Estimated by a model fitted to DFT

When a complex of the Lu-on-Hf substitution and the Cu_i defect at nearest-neighbour separation in polar orthorhombic HfO2 is calculated with estimated HSE06, the binding energy (Fermi level at mid-gap) is 0.31 eV.